Surrogate-model predictions for known or invented materials:

| Formula | Symmetry | Theory | Result |
|---|---|---|---|
| orthorhombic AlYSr2S5 | No. 36 | ML-r2SCAN | estimated gap slope with log volume 2.63 eV |
| tetragonal SrBr2F8 | No. 82 | ML-r2SCAN | electron mass (in the ab plane) 3.8 m_e |